Calculated results with some random noise added

[approximate HSE06] polar orthorhombic HfO2 in Pca21, single La atom replacing Hf and Zr substituting for Hf on neighbouring sites (remark: the host may rearrange around La_Hf–Zr_Hf(+1); the host may rearrange around La_Hf(+1)): pair binding energy (La_Hf(+1) + Zr_Hf(0) → La_Hf–Zr_Hf(+1)) = -0.27 eV